Surrogate-model predictions for possibly hypothetical materials (not calculations):

[ML-HSE06] Ba3Bi2Se6 [C2/m]: predicted bandgap = 1.3 eV
[ML-HSE06] Na3O6Y2 [P2]: predicted bandgap = 3.6 eV
[ML-HSE06] IrO32Sr16TaTi6 [P-1]: predicted bandgap = 2.2 eV
[an ML model of an optimally tuned hybrid with spin-orbit coupling] Ba2F8GaLiTe2Tl2 [P-1]: predicted bandgap = 2.1 eV
[ML-HSE06] As2Ba2Mn2S [I4/mmm]: predicted bandgap = 1.0 eV
[ML-HSEsol] Rb16Hg7CdI8Cl24 [Cm]: predicted bandgap = 3.5 eV
[ML-G0W0 with spin-orbit coupling] Ag3Cd2Cr3Ga4Se14 [P63/mmc]: predicted bandgap = 0.9 eV
[ML-HSE06] C2H4O2Br2 [Pmn21]: predicted bandgap = 4.6 eV